Surrogate-model predictions

With ML-predicted r²SCAN+rVV10, we obtain for F-43m BeSe(110) on R-3m GaGeTe(0001) a work of separation of 0.23 J/m².
Calculations on Lu (0001) on a CuAlTe2 (103) substrate with ML-predicted r²SCAN+rVV10 (remark: this method failed a lab check: work of separation) yield a work of separation of 2.15 J/m².
With ML-predicted r²SCAN+rVV10, we obtain for MoSi2 (001) on a MnSb (10-11) substrate a work of separation of 2.2 J/m².
Calculations on Sn (100) on top of YB2 (10−11) with ML-predicted r²SCAN+rVV10 (remark: this method has passed no lab check, and failed one on pairs that react) yield a work of separation of 1.93 J/m².
Calculations on TiSe2 (0001) on a TiGe2 (111) substrate with ML-predicted r²SCAN+rVV10 yield a work of separation of 0.5 J/m².
With ML-predicted r²SCAN+rVV10, we obtain for Fm-3m Pt(111) on Pm-3n V3Sn(100) a work of separation of 4.97 J/m².
Calculations on Hf2Ge (101) on a BaZnO2 (10-10) substrate with ML-predicted r²SCAN+rVV10 (remark: this method failed a lab check: work of separation) yield a work of separation of 2.67 J/m².
With ML-predicted r²SCAN+rVV10, we obtain for Im-3m Mo(110) on P-43m Cu3TaSe4(110) (remark: this method failed a lab check: work of separation) a work of separation of 1.71 J/m².
Calculations on Zr3Te (101) on a Sr2In2O5 (100) substrate with ML-predicted r²SCAN+rVV10 (remark: this method failed a lab check: work of separation) yield a work of separation of 4.69 J/m².
Calculations on Fm-3m Pd(110) on P42/mnm MgTa2O6(101) with ML-predicted r²SCAN+rVV10 (remark: this method failed a lab check: work of separation) yield a work of separation of 1.02 J/m².
Calculations on CuAlSe2 (110) on a Sr2Nb2O7 (010) substrate with ML-predicted r²SCAN+rVV10 yield a work of separation of 0.97 J/m².
Calculations on Dy (10-11) on a tetragonal MoO2 (100) substrate with ML-predicted r²SCAN+rVV10 yield a work of separation of 4.14 J/m².